Estimates, from a fitted model

Columns: ML-estimated bulk modulus [gigapascals]; ML-estimated elastic modulus [GPa]; ML-estimated rigidity modulus [GPa]; ML-estimated enthalpy of formation from the elements [eV/atom]
TaPCr2O8 is 140, 220, 88, -2.6
EuGeMg is 46, 80, 35.3, -0.70
Sb12ScSe4 [Im-3, no. 204] is 46, 57, 22.5, -0.29
CeCu8Se6 is 69, 65, 24.7, -0.50
OSb3 is 48, 62, 24.9, -0.51
MoO7S2 is 17, 29, 11.7, -1.5
FeMg2 is 61, 80, 31.5, 0.03
CaPd3S4 is 110, 77, 29.4, -0.9